Neural-network predictions for known or invented materials

La0.5Bi0.5InO3/Ba0.5Pb0.5ZrO3 on Ba0.5Pb0.5HfO3(001)
functional: an ML model of a dielectric-dependent hybrid+SOC
remark: this method failed a lab check
valence-band offset (La0.5Bi0.5InO3 minus Ba0.5Pb0.5ZrO3): 0.11 eV

Ca4 Cu1 O5 (space group Cmc2_1)
functional: ML-r2SCAN
remark: without LO-TO splitting
highest optical phonon frequency at Γ: 562 1/cm